Estimates, from a fitted model

Columns: ML-estimated band gap energy [eV]; ML-estimated energy of formation [eV/atom]; ML-estimated volume per atom [Å³/atom]; ML-estimated temperature of fusion [K]; ML-estimated Young modulus [gigapascals]
Se₀.₉Te₀.₁O₃: 3.63 -0.62 14.9 460 33.6
Cd₃Na₂Se₄: 2.13 -0.88 26 1200 37.6
CsSn0.13Pb0.87I3: 1.59 -1.07 46 790 17.9
Mg₃N₁.₈S₀.₂: 3.03 -1.01 12.8 2000 187
SrGd₄Sc₂O₁₀: 5.56 -3.78 13.7 2400 190
Sr₂Co₀.₃S₀.₇Ge₂O₇: 3.45 -2.42 15.4 1600 83
ordered Zn₄.₅Hg₁.₅S₇H₂: 2.53 -0.65 19.5 1100 59
LiDy4MnAlO9: 4.08 -3.43 12.9 2000 164
Sr₃GeF₂: 1.36 -2.38 25 1500 65
K₃Al₂F₉: 10.83 -3.63 13.6 990 59
Ge₀.₀₀₀₉Si₀.₀₄₅₁N₀.₉₄₅Ga₀.₀₀₉ (space group Fd-3m, no. 227): 5.11 0.36 17.5 220 10.7
RbMgCl2.98F0.02: 8.26 -2.32 25 840 36.6
GeCl₂: 4.09 -0.91 26 420 22.8
InGa0.95Al0.05CuS3.5: 1.98 -0.76 21 1300 70
Cs0.95Rb0.05EuCl3: 2.96 -2.58 35 1000 26.0
Mg₀.₀₅Cu₀.₉₅O (space group P6₃mc, no. 186): 1.61 -0.88 10.7 1400 93